Approximate values from a learned model for real and hypothetical materials (not calculations):

Calculations on Cr₃Ga₁₂FeNiPt [#216] with ML-r2SCAN yield a rms Fermi velocity of 3.28 ×10⁵ m/s.
Calculations on YMnFeSi₂ [#119] with ML-r2SCAN yield a rms Fermi velocity of 3.86 ×10⁵ m/s.
Calculations on Sr6Ag5Sn [Cmmm] with ML-r2SCAN yield a rms Fermi velocity of 4.40 ×10⁵ m/s.
Calculations on Ba₅PdRh₄ [#221] with ML-r2SCAN yield a rms Fermi velocity of 4.72 ×10⁵ m/s.
With ML-r2SCAN, we obtain for La₄RuAg₃ [#25] a rms Fermi velocity of 3.49 ×10⁵ m/s.
Calculations on InGa₄Sn [#191] with ML-r2SCAN yield a rms Fermi velocity of 11.7 ×10⁵ m/s.
Calculations on Yb₃Mg₃Ag₈Pt₃ [#11] with ML-r2SCAN yield a rms Fermi velocity of 4.13 ×10⁵ m/s.
With ML-r2SCAN, we obtain for Nb2PtCu4 [Immm] a rms Fermi velocity of 4.34 ×10⁵ m/s.
Calculations on Zr24TaAl12P2S9 [R-3m] with ML-r2SCAN yield a rms Fermi velocity of 2.54 ×10⁵ m/s.
With ML-r2SCAN, we obtain for SmFe₂Al₂ [#139] a rms Fermi velocity of 3.49 ×10⁵ m/s.
With ML-r2SCAN, we obtain for HfMg₂₈Fe₃Cu₂Sn₂ [#115] a rms Fermi velocity of 3.92 ×10⁵ m/s.
With ML-r2SCAN, we obtain for WInRhGe [#119] a rms Fermi velocity of 4.40 ×10⁵ m/s.
Calculations on Ti₅Ru₄In [#123] with ML-r2SCAN yield a rms Fermi velocity of 3.47 ×10⁵ m/s.
With ML-r2SCAN, we obtain for MgSiSn₃ [#166] a rms Fermi velocity of 8.1 ×10⁵ m/s.
With ML-r2SCAN, we obtain for Hf₁₈Te₁₇ [#220] a rms Fermi velocity of 2.22 ×10⁵ m/s.
Calculations on Sc₂HfCu₄Si₄ [#71] with ML-r2SCAN yield a rms Fermi velocity of 4.80 ×10⁵ m/s.
With ML-r2SCAN, we obtain for RhCu₃H [#74] a rms Fermi velocity of 6.06 ×10⁵ m/s.
Calculations on Ca₃Ga₄ [#71] with ML-r2SCAN yield a rms Fermi velocity of 4.94 ×10⁵ m/s.
With ML-r2SCAN, we obtain for Zn₂Si₄W₃ [#42] a rms Fermi velocity of 4.51 ×10⁵ m/s.
With ML-r2SCAN, we obtain for MoPdZn [#107] a rms Fermi velocity of 5.65 ×10⁵ m/s.
With ML-r2SCAN, we obtain for Ni₅Ga [#38] a rms Fermi velocity of 2.96 ×10⁵ m/s.
Calculations on La₉Sc₈Cu₆IrPd₁₁ [#10] with ML-r2SCAN yield a rms Fermi velocity of 2.71 ×10⁵ m/s.
Calculations on SrAg₂Si₂ [#139] with ML-r2SCAN yield a rms Fermi velocity of 8.9 ×10⁵ m/s.
With ML-r2SCAN, we obtain for Th₄Ga₂Se [#139] a rms Fermi velocity of 3.32 ×10⁵ m/s.
Calculations on Sc₂RuAl₃ [#194] with ML-r2SCAN yield a rms Fermi velocity of 2.78 ×10⁵ m/s.
Calculations on MgCu₃Ru₄ [#51] with ML-r2SCAN yield a rms Fermi velocity of 3.52 ×10⁵ m/s.
Calculations on Ti₂AuGa₂ [#127] with ML-r2SCAN yield a rms Fermi velocity of 2.90 ×10⁵ m/s.
Calculations on Ce₂Ni₂Te [#187] with ML-r2SCAN+rVV10 yield a rms Fermi velocity of 1.37 ×10⁵ m/s.
Calculations on Mg9GaAgBi6Te4 [C2/m] with ML-r2SCAN yield a rms Fermi velocity of 6.28 ×10⁵ m/s.
With ML-r2SCAN, we obtain for CoBe₅P [#123] a rms Fermi velocity of 5.68 ×10⁵ m/s.
With ML-r2SCAN+rVV10, we obtain for MoW7C12 [P63/mmc] a rms Fermi velocity of 4.72 ×10⁵ m/s.
With ML-r2SCAN, we obtain for AcPdTl [P63/mmc] a rms Fermi velocity of 4.89 ×10⁵ m/s.